# Properties predicted by machine learning for known or invented materials (not first-principles results)

Calculations on orthorhombic GdAlO3(100) with an orthorhombic Sr3P4(110) overlayer, coincidence cell 2 with ML-r2SCAN+rVV10 with HSE06 band edges (remark: 4f levels left out) yield a VBO (film relative to the substrate) of 3.6 eV.

Calculations on YTa2O5N(001) surface (P2_1) (from the bulk band edges) with ML-HSE06 yield an ionization potential of 7.4 eV.

With ML-r2SCAN, we obtain for a dilute Al solute in Ir (Fm-3m) a solution enthalpy referenced to the pure solute element of -1.7 eV.

Calculations on a-As37Sb13Se50 with ML-r2SCAN+D3 (remark: a learned potential made the glass) yield an energy of formation (E_form) of 0.0 eV/atom.